Neural-network predictions for materials that may not exist:

MgGeAs2(100)/tetragonal HfO2(101) heterostructure; ML-r2SCAN+rVV10 with HSE06 band edges; barrier height for holes going from MgGeAs2 to HfO2 3.80 eV
(010) monoclinic C12H10N4 surface in P2_1/c, no. 14; ML-r2SCAN+rVV10; ionisation energy 5.40 eV
ThZrNi2Ge2 in P-3m1; ML-r²SCAN; incompressibility 140 GPa
BaMg2Bi2(0001) on an InGaN2(010) [wurtzite (10-10)] substrate; ML-r2SCAN+rVV10 (remark: this method failed a lab check); work per unit area to separate the interface into two free surfaces 1.65 J m⁻²